Crystal & Symmetry & Case & Method & Occupied surface-state energy referenced to the valence band top [eV] \\
\hline
orthorhombic Al$_2$BaO$_6$Zr(3 1 1) surface & No. 60 & - & ML-r2SCAN & 0.89 \\
monoclinic Br$_6$In$_2$LiV(0 1 0) surface & No. 12 & - & ML-r2SCAN+U & 0.152 \\
triclinic C$_{12}$O$_{16}$Rb$_{14}$Zn$_3$(0 0 1) surface & No. 2 & - & ML-r2SCAN+rVV10 & 0.221 \\
rhombohedral KSe$_2$Y(10-14) surface & No. 166 & - & ML-r2SCAN+rVV10 & 0.128 \\
PbAl2O4 & Fd-3m & (111) surface & ML-r2SCAN & 0.450 \\
AgF & P63/mmc & (0001) surface & ML-r2SCAN & 0.172 \\
orthorhombic Co$_3$Nb$_2$O$_8$(1 1 0) surface & No. 36 & - & ML-r2SCAN+U & 0.158 \\
monoclinic ErGa$_4$N$_4$NbSe$_3$(1 1 0) surface & No. 15 & - & ML-r2SCAN+rVV10 & 0.170 \\
monoclinic Ba$_2$Nb$_3$O$_{16}$PSr$_4$(0 0 1) surface & No. 8 & - & ML-r2SCAN & 0.203 \\
triclinic C$_3$BiH$_9$(1 0 1) surface & No. 2 & - & ML-r2SCAN & 0.233 \\
monoclinic BaCu$_3$NbO$_5$(0 1 0) surface & No. 7 & - & ML-r2SCAN & 0.284 \\
orthorhombic Al$_{10}$Ge$_2$O$_{19}$(0 1 0) surface & No. 36 & - & ML-r2SCAN & 0.91 \\
cubic Ac$_2$O$_4$Sr(1 0 0) surface & No. 227 & - & ML-r2SCAN & 0.299 \\
AgH3C5O3 & Pbam & (010) surface & ML-r2SCAN & 0.198 \\
ZrPN3 & C2/c & (110) surface & ML-r2SCAN & 0.324 \\
Ni3Ta2O8 & R-3m & (01-15) surface & ML-r2SCAN & 0.338 \\
orthorhombic Br$_2$KLi(1 1 0) surface & No. 55 & - & ML-r2SCAN+rVV10 & 0.350 \\
orthorhombic LaF$_3$ (lanthanum trifluoride) & No. 62 & (0 1 0) surface plane & ML-r2SCAN & 0.243 \\
rhombohedral Mg$_3$N$_2$ (magnesium nitride) & No. 167 & (10-11) surface plane & ML-r2SCAN & 0.334 \\
P2Te3 & Pnma & (101) surface & ML-r2SCAN+rVV10 & 0.136 \\
monoclinic IrLuO$_4$(2 0 -1) surface & No. 12 & - & ML-r2SCAN & 0.183 \\
tetragonal K$_2$SnCl$_6$ (potassium hexachlorostannate(IV)) & No. 128 & (1 0 1) surface plane & ML-r2SCAN+rVV10 & 0.163 \\
rhombohedral AlLa$_2$NdO$_6$(0001) surface & No. 148 & - & ML-r2SCAN & 0.202 \\
rhombohedral HfHgO$_3$(11-20) surface & No. 167 & - & ML-r2SCAN & 0.237 \\
YVO4 & P21/c & (102) surface & ML-r2SCAN & 0.321 \\
orthorhombic CaGeO$_3$ (calcium metagermanate) & No. 62 & (0 0 1) surface plane & ML-r2SCAN & 0.281 \\
Ba$_5$FO$_{12}$V$_3$ apatite(10-10) surface & - & - & ML-r2SCAN & 0.330 \\
CaYLiS3 & Cmcm & (011) surface & ML-r2SCAN & 0.468 \\
trigonal I$_4$K$_2$MoO$_{14}$(01-11) surface & No. 164 & - & ML-r2SCAN+U & 0.191 \\
Hf(SiO3)2 & P21/c & (001) surface & ML-r2SCAN & 1.24 \\
triclinic Ca$_2$La$_2$O$_5$(1 0 -2) surface & No. 2 & - & ML-r2SCAN & 0.205 \\
perovskite calcium metaplumbate(0 0 1) surface & - & - & ML-r2SCAN+U & 0.250 \\